Surrogate-model predictions

Crystal  Functional  Remark  Work of separation [J m-2]
W(110) [Im-3m]/monoclinic TaS3(10-1) interface  estimated r2SCAN+rVV10  -  1.68
hexagonal NiSb(10-11)/cubic La(100) interface  estimated r2SCAN+rVV10  -  3.08
cubic ZrC(100)/orthorhombic Pd3S(001) interface  estimated r2SCAN+rVV10  -  2.47
orthorhombic CdP2(100)/trigonal PbSb2O6(10-12) interface  estimated r2SCAN+rVV10  -  1.3
cubic CuI(111)B/cubic BaF2(111) interface  estimated r2SCAN+rVV10  -  0.27
I41/a CaWO4(001) on Fd-3m C(110)  estimated r2SCAN+rVV10  -  1.26
orthorhombic YCuS2(100)/orthorhombic Zn2SnO4(001) [spinel (100)] interface  estimated r2SCAN+rVV10  -  1.04
ZrSi(210)/Ir(111) interface  estimated r2SCAN+rVV10  this method has passed no lab check, and failed one on pairs that react  4.27